ML-r²SCAN predicts that the (10-11) surface of AcThB4C2 (R-3m) has a WF of 2.70 eV.
ML-r²SCAN predicts that a largely disordered AlZn/a-Al$_{2}$O$_{3}$ gate stack, with 7 O/nm² at the interface (remark: a learned potential made the glass; this method failed a lab check) has an effective metal work function of 3.87 eV.
ML-r²SCAN predicts that Sr$_{6}$Al$_{4}$B$_{2}$O$_{15}$ (P2$_{1}$/c) has a bulk modulus K of 94 GPa.
ML-r²SCAN+rVV10 with HSE06 band edges predicts that Ag (111) on a Si-terminated La$_{2}$SiO$_{5}$ (010) (X1 oxyorthosilicate type) substrate has a Φ$_{Bn}$ of 2.43 eV.